Surrogate-model predictions

crystal  space group  system  theory  migration barrier [eV]
zinc selenide ZnSe  F4̄3m  migration of the S_Se–Vac_Se pair, zinc-blende, q = +2  surrogate r2SCAN  1.57
Ge  Fd3̄m  migration of the C_Ge–Vac_Ge pair, diamond-cubic, q = +2  ML-estimated r2SCAN  2.08
ZrO2  P42/nmc  Pt migration by the interstitial mechanism, tetragonal, charge +2  surrogate r2SCAN  1.94
zinc telluride ZnTe  F4̄3m  interstitial boron diffusion, zinc-blende, q = 0  estimated r2SCAN  0.67
gallium nitride GaN  P6₃mc  migration of the Li_Ga–Vac_Ga pair, wurtzite, q = -5  ML-predicted r2SCAN  1.87
Si₃N₄  P6₃/m  migration of the I_N–Vac_N pair, β-phase, q = +3  surrogate r2SCAN  4.9
SiC  P63mc  Ni migration by the interstitial mechanism, 4H, charge +2  ML-r2SCAN  2.22
indium gallium zinc oxide InGaZnO₄  P2/m  interstitial cobalt diffusion, ordered crystalline, q = 0  ML-predicted r2SCAN  0.39
tin oxide SnO  P4/nmm  interstitial palladium diffusion, tetragonal, q = +1  surrogate r2SCAN  0.65
calcium fluoride CaF₂  Fm3̄m  interstitial sulfur diffusion, fluorite-type, q = 0  ML-r2SCAN  0.64
molybdenum sulfide MoS₂  P6₃/mmc  interstitial chlorine diffusion, bulk 2H, q = +1  estimated r2SCAN  0.69
Si  Fd3̄m  migration of the Nb_Si–Vac_Si pair, diamond-cubic, q = +2  ML-r2SCAN  2.17